Task: estimate the ML-r²SCAN+U and HSE06 result for Mn5 O15 Sr6 (space group R32).
Answer: maximum longitudinal piezoelectric strain constant 1.3 pC/N

Q: What does ML-DFT-r2SCAN give for Na1 O7 Sb1 Sr4 (space group P6_3mc)?
A: The maximum longitudinal piezoelectric strain constant is 4.2 pC/N.

Task: estimate the ML-r²SCAN+rVV10 and r²SCAN result for In2 Nb2 O9 Sr1 (space group Cmc2_1).
Answer: maximum longitudinal piezoelectric strain constant 27.1 pC/N

Q: What does ML-DFT-r2SCAN give for Ag2 Al2 Cd1 Se8 Zn3 (space group P1)?
A: The maximum longitudinal piezoelectric strain constant is 3.0 pC/N.

Task: estimate the ML-DFT-r2SCAN result for Ge1 Hf1 Pt1 (space group F-43m).
Answer: maximum longitudinal piezoelectric strain constant 0.9 pC/N

Q: What does ML-r²SCAN+rVV10 and r²SCAN give for K3 Rb1 Sb2 Zn1 (space group P2_1)?
A: The maximum longitudinal piezoelectric strain constant is 7.1 pC/N.

Task: estimate the ML-DFT-r2SCAN result for NaZn4SbO7 (space group P63mc).
Answer: maximum longitudinal piezoelectric strain constant 6.9 pC/N

Q: What does ML-DFT-r2SCAN give for Sm3CoAlS7 (space group Pmm2)?
A: The maximum longitudinal piezoelectric strain constant is 14.0 pC/N.

Q: What does ML-r²SCAN+rVV10 and r²SCAN give for Mo1 O1 S1 (space group R3m)?
A: The maximum longitudinal piezoelectric strain constant is 7.1 pC/N.

Task: estimate the ML-DFT-r2SCAN result for Al4 Ba3 Ca9 F4 O16 (space group P422).
Answer: maximum longitudinal piezoelectric strain constant 0.1 pC/N

Q: What does ML-DFT-r2SCAN give for P1 Rh1 Se1 (space group P2_13)?
A: The maximum longitudinal piezoelectric strain constant is 1.0 pC/N.

Task: estimate the ML-r²SCAN and HSE06 result for Ag1 Bi1 F8 Hg2 (space group I422).
Answer: maximum longitudinal piezoelectric strain constant 2.2 pC/N

Task: estimate the ML-DFT-r2SCAN result for BaMg3Si4O12 (space group C2).
Answer: maximum longitudinal piezoelectric strain constant 2.9 pC/N

Task: estimate the ML-DFT-r2SCAN result for Ge3 La1 N5 (space group P2_12_12_1).
Answer: maximum longitudinal piezoelectric strain constant 2.6 pC/N

Task: estimate the ML-DFT-r2SCAN result for Br7 Ca8 Cl1 H8 O8 (space group P6_3mc).
Answer: maximum longitudinal piezoelectric strain constant 6.4 pC/N

Q: What does ML-r²SCAN+rVV10 and r²SCAN give for BaAg2SiSeS3 (space group P1)?
A: The maximum longitudinal piezoelectric strain constant is 5.3 pC/N.